Surrogate-model predictions

crystal & theory & work of separation W_sep [J/m2] \\
\hline
R-3m LiRhO2(0001) on 4H SiC(0001)A & ML-r2SCAN+rVV10 & 3.14 \\
Cu₂CdGeSe₄ (001) [I4̄2m] on a KrF₂ (112) [I4/mmm] substrate & ML-r2SCAN+rVV10 & 0.56 \\